orthorhombic C6H6CuN5 (Pnma) by ML-r2SCAN+rVV10 -> effective mass of electrons 4.3 m0
tetragonal In3 K6 Pd1 Se5 Ta1(100) surface (I4mm) by ML-rev-vdW-DF2 -> work function 2.93 eV
Si/Si0.59375Ge0.40625 on Pd(001) by ML-HSE06+SOC (remark: this method failed a lab check) -> conduction-band offset (second layer minus the first layer) 0.26 eV
In0.8125Al0.1875As0.8125Sb0.1875/Al0.3125Ga0.6875As0.75Sb0.25 heterojunction (substrate: InP(001)) by ML-HSE06+SOC (remark: this method failed a lab check) -> conduction-band offset (second layer minus the first layer) 0.46 eV
monoclinic Be2 Mg5 Po1 Se6 (C2/m) by ML-HSE06 hybrid DFT -> estimated energy gap 2.41 eV
LaScxIn1−xO3 (x = 0.75)/SrZrxHf1−xO3 (x = 0.25) heterojunction (substrate: LaScO3(001)) by an ML model of a dielectric-dependent hybrid+SOC (remark: this method failed a lab check) -> valence-band offset (first layer minus the second layer) 0.56 eV
orthorhombic Nb1 O4 Zr1 (Cmmm), Nb_i by ML-r2SCAN with HSE06 band edges (remark: further charges may be stable) -> E(1+/0) - E_VBM 1.29 eV
monoclinic In2 S6 Zn3 (Cc) by ML-HSEsol -> ε(0) 8.9
amorphous B0.46C0.54 (ρ = 3.468 g/cm³) by ML-r2SCAN+rVV10 (remark: a learned potential made the glass) -> energy of formation from the elements 0.46 eV per atom
tetragonal Au2 Ra1 S2(103) surface (I41/amd) by ML-r2SCAN meta-GGA -> VBM depth below vacuum 4.81 eV
amorphous Al50Mo50 oxide by ML-r2SCAN+rVV10 (remark: a learned potential made the glass) -> mass density ρm 4.22 g/cm^3
B1 KF(111) surface by ML-r2SCAN meta-GGA -> surface formation energy 0.40 J/m2
Si1−xGex (x = 0.40625)/Zn0.875Cd0.125S0.25Se0.75 heterojunction (substrate: GaAs(110)) by ML-HSE06+SOC (remark: this method failed a lab check) -> valence-band offset (first layer minus the second layer) 1.26 eV
Fm-3m BaO(100) on Pm-3m RuAl(110), fit 2 by ML-r2SCAN+rVV10 (remark: this method failed a lab check) -> ideal work of separation (W_sep) 1.18 J/m2
cubic Ni1 Sn1 Zr1 (F-43m), Fe_i by ML-r2SCAN with HSE06 band edges (remark: further charges may be stable) -> E(1+/0) - E_VBM 0.44 eV
rhombohedral Cl3 Rh1 Te6 (R-3c), V_Cl⁰, under chlorine-rich conditions by ML-r2SCAN+rVV10 -> defect formation enthalpy ΔHf 2.22 eV
orthorhombic C2 Ga1 Mo5(001) surface (Immm) by ML-r2SCAN meta-GGA -> work function 4.45 eV
rhombohedral Hf1 Ir1 Mn6 Pd15 Zn14(10-11) surface (R-3m) by ML-r2SCAN meta-GGA -> work function 4.34 eV
cubic Co1 Nb1 Zr2(111) surface (Fm-3m) by ML-r2SCAN meta-GGA -> surface formation energy 1.94 J/m2
hexagonal Hg1 Rb6 Se4(11-20) surface (P63mc), from the bulk band edges by ML-HSE06 hybrid DFT -> VBM depth below vacuum 3.21 eV
TiGa3 on 4H-SiC (0001) by ML-r2SCAN with HSE06 band edges (remark: this method failed a lab check) -> n-type SBH 1.24 eV
WSe2 (0001) [P63/mmc] with a Zr3Te (101) [I-4] overlayer by ML-r2SCAN+rVV10 (remark: this method failed a lab check) -> ideal work of separation (W_sep) 1.04 J/m2
tetragonal B2 Cr1 Mo2(221) surface (P4/mbm) by ML-r2SCAN meta-GGA -> surface formation energy 3.27 J/m2
amorphous Co0.48Ti0.14Al0.11B0.27 by ML-r2SCAN meta-GGA (remark: a learned potential made the glass) -> energy of formation from the elements -0.23 eV per atom